crystal & theory & remark & static relative permittivity \\
\hline
amorphous Co50Hf34Mg16 oxide & ML-DFT (r2SCAN) & a learned potential made the glass & 15.9 \\
amorphous La₀.₄₅Se₀.₃₈As₀.₁₂S₀.₀₅ & ML-DFT (r2SCAN) & a learned potential made the glass & 23.7 \\
amorphous Si₀.₉₁Al₀.₀₉O₁.₉₆ & ML-DFT (r2SCAN) & a learned potential made the glass & 3.96 \\
amorphous Zr₀.₆₄Si₀.₂₁Hf₀.₁₅O₂ & ML-DFT (r2SCAN) & a learned potential made the glass & 17.7 \\
amorphous Sb₀.₄₂Se₀.₃₇Ge₀.₂₁ & ML-DFT (r2SCAN) & a learned potential made the glass & 28.6 \\
amorphous Sn₀.₆₁Zn₀.₁₄In₀.₁₃W₀.₁₂O₁.₉₂ & ML-DFT (r2SCAN) & a learned potential made the glass & 15.1 \\
amorphous Sn₀.₃₇W₀.₂₅In₀.₁₉Ca₀.₁₉O₁.₉₆ & ML-DFT (r2SCAN) & a learned potential made the glass & 14.0 \\
amorphous Al₀.₄₇Ti₀.₄₅Ta₀.₀₈O₁.₈ & ML-DFT (r2SCAN) & a learned potential made the glass & 17.3 \\
amorphous yttrium silicon oxynitride (Si/(Y+Si) = 0.43, N/(N+O) = 0.2) & ML-DFT (r2SCAN) & a learned potential made the glass & 13.7 \\
amorphous Al58Pt24Sr18 oxide & ML-DFT (r2SCAN) & a learned potential made the glass & 10.3 \\
amorphous Ga72Al28 oxynitride with 47% N & ML-DFT (r2SCAN) & a learned potential made the glass & 11.6 \\
amorphous Zr₀.₇₄Al₀.₂₆O₁.₈₇ & ML-DFT (r2SCAN) & a learned potential made the glass & 20.1 \\
amorphous silicon tungsten oxynitride (W/(Si+W) = 0.41, N/(N+O) = 0.5) & ML-DFT (r2SCAN) & a learned potential made the glass & 10.2 \\
amorphous In₀.₇₇Si₀.₁₉Al₀.₀₄O₁.₅₉ & ML-DFT (r2SCAN) & a learned potential made the glass & 13.5 \\
amorphous silicon boron zirconium oxynitride (B/(Si+B+Zr) = 0.31, Zr/(Si+B+Zr) = 0.13, N/(N+O) = 0.14) & ML-DFT (r2SCAN) & a learned potential made the glass & 5.49 \\
amorphous Si62Mg29B9 oxynitride with 53% N & ML-DFT (r2SCAN) & a learned potential made the glass & 8.1 \\